Read every value below as a machine-learned estimate of what the stated method would give, not as a calculation or measurement. Some random noise has been added.

Within the ML-predicted HSE06 approximation, the pair binding energy (energy of the isolated neutral defects minus that of the neutral pair) for a single Sn atom replacing Hf next to the Si monovacancy in HfSiO4 takes the value about -1.08 eV.
What does ML-predicted HSE06 give for the complex binding energy (sum of the two neutral formation energies minus that of the neutral pair) of a single Zn interstitial directly beside a single Hf interstitial in zinc-blende InP? 0.38 eV.
Applied to the nearest-neighbour pair of Be at a site normally held by Ge and substitutional Cr on the Ge site in germanium, ML-predicted HSE06 gives the binding energy (neutral pair relative to its separate neutral parts, positive if bound) as 0.08 eV.
For the work of adhesion (energy per area to part the interface into relaxed surfaces, leaving the impurity where the energy is lower) of the Pd(111)-on-WC-ended W2C(110) (ζ-Fe2N structure) interface carrying S at a coverage of 2/3 ML (remark: not checked against measurements), ML-predicted r2SCAN yields 1.52 J/m2.
Checked the ML-predicted HSE06 neutral-pair binding energy for an extra Li atom between lattice sites paired with Bi occupying one Si site at nearest-neighbour distance in Si and got 0.3 eV.
Within ML-predicted HSE06, the neutral complex binding energy for a single Ru interstitial adjacent to the Nb-on-Al substitution in zinc-blende AlAs comes to about 1.70 eV.
The entry for the nearest-neighbour pair of the Cl interstitial and Na at an interstitial site in germanium records the ML-predicted HSE06 neutral binding energy (referenced to the two isolated neutral defects, positive if pairing is favoured) as about 1.2 eV.
For reference, the ML-predicted r2SCAN segregation energy for Na at an interstitial site at the buried interface of FeGe-covered Ge(001) (remark: an idealized interface) is -1.8 eV.
The ML-predicted r2SCAN prediction for the interfacial segregation energy of B substituting for Ge at the boundary between Ge(110) and a film of Ni2Si (remark: an idealized interface) is -1.1 eV.
The predicted interfacial work of separation (both surfaces relaxed, impurity retained by the one that binds it more strongly) for Ta(110) on ZrO2-ended BaZrO3(001) (cubic perovskite structure) with 10.0 atoms/nm² of H trapped beneath the film (remark: this method failed a lab check: a work of adhesion's change between two substrates), using ML-predicted r2SCAN+rVV10, is 1.2 J/m².
ML-predicted r2SCAN+rVV10 puts the separation energy per unit area (after relaxation, impurity kept on the side that minimizes the energy) for a film of Ir(111) on RuB2(110) (ruthenium diboride structure) with C at 0.55 monolayer coverage at the interface (remark: this method has passed no lab check, and failed one on pairs that react) at about 3.3 J/m2.
